monoclinic Zn5HgTe3Se3 [No. 3]; ML-r2SCAN; hole effective mass m_p* 0.55 m0
tetragonal Cs4TaV2PN8 [No. 122], missing N atom (Va(N)); ML-HSE06 (remark: further charges may be stable); trap level E_t − E_v (+1/0) 1.59 eV
monoclinic Al4C2SeS [No. 7], (0 1 1) surface plane; an ML model of the study of adsorption in HSE06 (starting from r²SCAN's structures); E_ads of HCOO (HSE06) -2.16 eV
RhAs on In2AsP(001); ML-r2SCAN; interfacial energy γ 0.72 J m-2
junction between In0.875Ga0.125As0.3125P0.6875 and Ga0.375In0.625As on InP(001); ML-HSE06 + spin-orbit coupling (remark: this method failed a lab check); VBO (In0.875Ga0.125As0.3125P0.6875 relative to In0.625Ga0.375As) -0.29 eV
V (110) [Im-3m]/Pb2OClF (010) [Cmme] interface; ML-r²SCAN+rVV10 (remark: this method failed a lab check); work of separation 1.37 J m-2
monoclinic Cs2U3WO12 [No. 12], (0 0 1) surface plane, from the bulk band edges; ML-HSE06; ionization energy 4.02 eV
monoclinic HfZr2C3 [No. 12], (1 3 1) surface plane; ML-r2SCAN; surface energy γ 1.75 J m-2
cubic PdRhSi [No. 198]; ML-r2SCAN; predicted E_gap 0.00 eV
tetragonal Sc4GeSb2Te [No. 121], Sb/Te site exchange, charge: 0; ML-r²SCAN+rVV10; total energy change on exchanging the positions of two nearby atoms -0.06 eV
TaB (010) [Cmcm]/NaN3 (01-12) [R-3m] Schottky contact; ML-r²SCAN+rVV10 with HSE06 band edges (remark: this method failed a lab check); E_c − E_F at the interface 1.81 eV
a-SiO2/a-HfO2 (oxide layer: 75% In + 25% Al); ML-r2SCAN (remark: a learned potential made the glass; this method failed a lab check; the HfO2 is largely crystalline); change in threshold voltage -0.096 V